Neural-network predictions for real and hypothetical materials (not first-principles results)

ML-DFT (r2SCAN) run on BiPd4Au4 (I4/mmm, no. 139) finished: optical reflectivity R at 450 nm = 56.2 %
ML-DFT (r2SCAN) run on Zr12TaAl7Zn (P1) finished: optical reflectivity R at 450 nm = 51.0 %
ML-DFT (r2SCAN) run on BaCu6Tl6 (Immm, no. 71) finished: optical reflectivity R at 450 nm = 64.9 %
ML-DFT (r2SCAN) run on CoRuBP (Pmn2_1, no. 31) finished: optical reflectivity R at 450 nm = 47.5 %
ML-DFT (r2SCAN) run on Pt5NiZn2 (Pbam, no. 55) finished: optical reflectivity R at 450 nm = 63.7 %
ML-DFT (r2SCAN) run on Ag3Sn6As (P-3m1) finished: optical reflectivity R at 450 nm = 74.1 %
ML-DFT (r2SCAN) run on Au4Ga2AsSb (I4/mmm) finished: optical reflectivity R at 450 nm = 79.6 %
ML-DFT (r2SCAN) run on Zr2IrZn (P4/mmm) finished: optical reflectivity R at 450 nm = 46.6 %
ML-DFT (r2SCAN) run on YMg2CrCo4 (R-3m, no. 166) finished: optical reflectivity R at 450 nm = 55.6 %
ML-DFT (r2SCAN) run on Hf3Zr3GeWO2 (C2) finished: optical reflectivity R at 450 nm = 49.3 %
ML-DFT (r2SCAN) run on La3NiIn5 (P-62m, no. 189) finished: optical reflectivity R at 450 nm = 54.3 %
ML-r2SCAN+rVV10 run on La4RhCu2Zn (P-6m2, no. 187) finished: optical reflectivity R at 450 nm = 50.4 %
ML-DFT (r2SCAN) run on YSb2 (Pnma, no. 62) finished: optical reflectivity R at 450 nm = 52.7 %
ML-DFT (r2SCAN) run on Ca2Au2Mg (C2/m) finished: optical reflectivity R at 450 nm = 66.3 %
ML-DFT (r2SCAN) run on ZrBiZn (Immm) finished: optical reflectivity R at 450 nm = 50.1 %
ML-r2SCAN+rVV10 run on Nd3SnC (Pm-3m, no. 221) finished: optical reflectivity R at 450 nm = 43.3 %